Estimates, from a fitted model

# ML-estimated forbidden gap [electron volts]; ML-estimated Young modulus [gigapascals]
Sc5In4Se11, 1.13 61
Ag1 Br2 Cr2 O14 V1, 1.80 39
Ca5 La14 O26, 5.18 140
Ag5 Cd3 Cr1 S7, 1.26 47
Cd2.94Hg0.06Sb2 (P-3m1), 0.30 35
Cd0.51Ni0.49O, 2.16 150
Lu0.4Pr0.6VO4, 3.40 120
Sr0.4Mg0.6S, 4.34 100
Rb1 Sb1 Se3 Sr9 Te9, 1.59 45
Sc0.01Fe0.99O2 (P-3m1), 1.06 150
GaV3.97Ta0.03S8, 0.27 110
FeAsS0.75O0.25, 0.24 270
Li2HgS2, 2.63 42
Fe1 Ge3 Na1 Te8, 0.59 29
DyCrS2O, 1.22 140
CuWSe4, 0.89 47
Zr1.87La2Hf0.13O7, 4.90 220
Cs0.67Rb0.33SnI3, 1.37 18
Br4 Cs1 I1, 2.07 12
Cs0.4Na0.6Sb2, 0.61 24
Br1 Mo1 Na3 O4, 4.46 43
CsNa2H4I3O2, 4.60 16
BaZr0.9Fe0.1O3, 3.04 220
In2FeS3.32Se0.68, 1.30 56
AlAg1.7325Tl0.0175Sb5.75Se11, 1.02 33
Ca0.9Sn0.1Se, 2.99 79
LiNb0.27Ta0.73O3, 4.10 190
Hf1.3Ti0.7O4, 3.60 250
Cu0.68Ag0.3B0.03In0.97Te2, 0.96 48
SmAg3Br6 (Fm-3m), 2.70 20
Al3 Cu1 Sb2 Te2, 1.44 67
Cd0.992Pt0.008O, 2.38 130